ML estimates for materials that may not exist (not first-principles results).

ML-r2SCAN+U+rVV10 and HSE06 predicts that hexagonal Rb₃W₂Cl₉ (No. 194) has a static dielectric constant of 5.9.
ML-r2SCAN and r2SCAN+rVV10 gives monoclinic GeSb₂Se₆ (No. 15) a static dielectric constant of 24.
ML-r2SCAN+U, with HSE06's ε∞ gives triclinic Ra₄CrRhV₂O₁₂ (No. 2) a static dielectric constant of 19.
ML-r2SCANh predicts that tetragonal NiPN₂ (No. 122) has a static dielectric constant of 11.
ML-PBE0 gives Ba3Si6O6(CN2)3N4 (P3) a static dielectric constant of 8.
ML-r2SCAN+U and HSE06 predicts that orthorhombic BaAlCuFeO₅ (No. 42) has a static dielectric constant of 13.
ML-r²SCAN gives YTiTaO6 (P21/c) a static dielectric constant of 24.
ML-r²SCAN gives monoclinic K₇RbDy₈C₁₆O₄₈ (No. 7) a static dielectric constant of 8.
ML-r2SCAN+U and HSE06 gives rhombohedral ZnSO₃ (No. 148) a static dielectric constant of 9.
ML-r2SCAN+U+rVV10 and HSE06 gives monoclinic RbCdVBr₆ (No. 5) a static dielectric constant of 6.3.
ML-r²SCAN gives triclinic Na₂₀Ti₃Sn₂O₂₀ (No. 1) a static dielectric constant of 8.
ML-r²SCAN gives tetragonal Sr₂Ag₂TeSeCl₂ (No. 99) a static dielectric constant of 13.
ML-r²SCAN gives monoclinic CaI₂·2H₂O (No. 15) a static dielectric constant of 7.
ML-r2SCANh predicts that tetragonal SrNb₂Te₃S₃ (No. 85) has a static dielectric constant of 18.
ML-PBEsol+U predicts that cubic FeCo₂O₄ (No. 227) has a static dielectric constant of 12.
ML-r2SCAN+U, with HSE06's ε∞ predicts that tetragonal Cu₂CoO₄ (No. 91) has a static dielectric constant of 13.